Estimated by a model fitted to DFT

R-3m GeSb2Te4(0001) covered by R-3c Ga2O3(0001) by surrogate r2SCAN+rVV10 => work of separation 0.4 J/m²
P6/mmm LaGa2(10-11) covered by Pnnm Pd2B(101) by surrogate r2SCAN+rVV10 => work of separation 2.6 J/m²
P21/m HfS3(001) on Fm-3m Li2S(110) by surrogate r2SCAN+rVV10 => work of separation 0.3 J/m²
Pm-3m TmTl(110) covered by P63/mmc Os(10-10) by surrogate r2SCAN+rVV10 => work of separation 3.7 J/m²
Pm-3m LaZn(110) covered by I4/mcm TiSb2(112) by surrogate r2SCAN+rVV10 => work of separation 2 J/m²
Pnma YCuS2(001) covered by Fm-3m Al(110) by surrogate r2SCAN+rVV10 (remark: this method failed a lab check: work of separation) => work of separation 0.7 J/m²
I41/amd CaCrO4(110) covered by P63/mmc Zr(10-10) by surrogate r2SCAN+rVV10 (remark: this method failed a lab check: work of separation) => work of separation 5.7 J/m²
Pm-3m LaZn(110) covered by Pm-3m TbMg(100) by surrogate r2SCAN+rVV10 => work of separation 2 J/m²
Pbam PbZrO3(001) covered by P-43m Cu3TaTe4(100) by surrogate r2SCAN+rVV10 => work of separation 0.8 J/m²
P4/nmm PaAs2(001) on Pnma LaAsTe(001) by surrogate r2SCAN+rVV10 (remark: this method failed a lab check: work of separation) => work of separation 1 J/m²
R-3m RbTbSe2(10-14) covered by R-3m RbTbS2(10-14) by surrogate r2SCAN+rVV10 => work of separation 1 J/m²
P42/n Nb3Si(100) covered by I4/mmm TiAl3(101) by surrogate r2SCAN+rVV10 => work of separation 3.7 J/m²